Surrogate-model predictions

ML-estimated HSE gives Y on Al's site next to interstitial Mn in wurtzite AlN (P63mc) (remark: shallow levels aren't counted) a transition level ε(+1/+2) measured from the VBM of 2.05 eV.

ML-predicted HSE gives the Ti–B complex (Ti(i)–B(Ti)) in anatase titania (I41/amd, tetragonal) (remark: shallow levels aren't counted) a transition level ε(+1/+2) measured from the VBM of 3.34 eV.

ML-HSE predicts that the Mo–Be complex (Mo(In)–Be(In)) in bixbyite indium(III) oxide (Ia-3, cubic) (remark: shallow levels aren't counted) has a transition level ε(+1/+2) measured from the VBM of 2.06 eV.

estimated HSE gives the As–As complex (As(O)–As(Be)) in wurtzite beryllia (remark: shallow levels aren't counted) a transition level ε(-4/-2) measured from the VBM of 9.04 eV.